However they are worded, all statements below give machine-learned estimates of the named method's results, not calculations or measurements. Some random noise has been added.

Result for Cr substituting for Mo in the first coordination shell of a single Ag adatom in monolayer MoS2, ML-estimated HSE06 level, neutral-state binding energy: about 1.1 eV.
For the first-neighbour pair formed by F at an interstitial site and substitutional Se on the S site in zinc-blende ZnS, the ML-estimated HSE06 neutral-pair binding energy is about 1.0 eV.
ML-estimated HSE06 | Ag at a site normally held by Si as a nearest neighbour of the In-on-Zr substitution in zircon, ZrSiO4 | complex binding energy (sum of the two neutral formation energies minus that of the neutral pair) | -0.1 eV
Q: What is the ML-estimated HSE06 pair dissociation energy (energy needed to split the neutral pair into isolated neutral defects) for Li on the Mo sublattice and the H adatom in adjacent positions in the monolayer MoSe2 lattice? A: 1.7 eV.
Checked the ML-estimated HSE06 binding energy for β-Si3N4 containing an interstitial Au atom and a single B interstitial as nearest neighbours (remark: all defects neutral) and got 1.9 eV.
If ML-estimated HSE06 is used for Bi on the Ti sublattice as a nearest neighbour of H occupying one O site in rutile TiO2, the resulting binding energy (drop in energy from two distant neutral defects to one neutral pair) is 2.5 eV.
